Output of a DFT surrogate for materials that may not exist (not calculations):

compound	symmetry	method	below-gap reflectance
rhombohedral NiWCl6	R-3, No. 148	ML-HSE	0.117
SmAg3Fe4O12	Im-3	ML-r2SCAN+U and HSE06	0.232